Estimated by a model fitted to DFT

4H-SiC in #186, H-Cl pair (H_i–Cl_Si) / ML-estimated HSE06 / binding energy (energy released on pairing) for Fermi energy at mid-gap: 1.83 eV